Provenance: each value below was estimated by a machine-learned model emulating the named method, and none was calculated or measured. Some random noise has been added.

For the complex binding energy (positive if bound) for neutral pair from neutral constituents of the Li–Si complex (Li_Al–Si_N) in aluminum nitride, ML-predicted HSE yields about 5.7 eV.
The binding energy (positive if they attract) (between neutral defects) for an interstitial scandium atom next to an interstitial hafnium atom in alpha-quartz silicon dioxide (P3221), according to ML-predicted HSE, is 1.0 eV.
As for B on C's site next to Y on C's site in C (Fd-3m), the pairing energy for neutral defects (positive if bound) with ML-predicted HSE comes out at about 2.58 eV.
Using ML-predicted HSE, we find that the pair binding energy (> 0 is attractive) for neutral defects for N incorporated on the O sublattice neighboring interstitial N in alpha-Al2O3 (R-3c, No. 167) is 1.9 eV.
The pair binding energy for neutral defects (energy cost of separating the pair) for the complex formed by nitrogen in an interstitial position and carbon at the germanium position (N_i–C_Ge) in tetragonal GeO2, according to ML-predicted HSE, is 2.71 eV.
The binding energy (positive if they attract) (between neutral defects) that ML-predicted HSE assigns to Li in an interstitial position neighboring Li in an interstitial position in Se1 Zn1 is 0.9 eV.
ML-predicted HSE predicts the association energy (neutral pair from neutral constituents, > 0 is attractive) for a complex of a selenium substitutional on oxygen and a manganese substitutional on lanthanum in rhombohedral perovskite LAO to be 1.67 eV.
ML-predicted HSE E_b (neutral pair from neutral constituents, energy cost of separating the pair) for the vacancy-platinum pair (Va_B–Pt_B) in h-BN (P63/mmc): 4.9 eV.
The ML-predicted HSE prediction for the binding energy Eb (neutral pair from neutral constituents, > 0 is attractive) of the Li_Al–Au_i complex in B3 AlAs is 2.1 eV.
If ML-predicted HSE is used for an Auᵢ-V_{Zn} pair in cubic zinc telluride, the resulting pair binding energy for neutral defects (isolated defects minus complex) is about 2.3 eV.
For reference, the ML-predicted HSE binding energy (positive if they attract) (between neutral defects) for interstitial Au next to interstitial Mo in rutile SnO2 (P42/mnm) is 1.5 eV.
The Eb (neutral defects, > 0 is attractive) for O on Sb's site next to Si on Ga's site in zinc-blende GaSb (F-43m), according to ML-predicted HSE, is about 0.4 eV.
The pairing energy (neutral defects, positive if bound) that ML-predicted HSE assigns to a complex of a Ru interstitial defect and a Li interstitial defect in molybdenite (molybdenum disulfide) (P63/mmc, no. 194) is 0.30 eV.
Property: binding energy (positive if they attract) (between neutral defects); system: a vanadium interstitial complexed with chromium at the nitrogen position in sinoite (disilicon dinitride oxide); ML-predicted HSE value: 4.49 eV.
The binding energy (positive if they attract) (between neutral defects) obtained with ML-predicted HSE for a complex of Fe in an interstitial position and substitutional H on the N site in β-Si3N4 (P63/m) is about 4.1 eV.
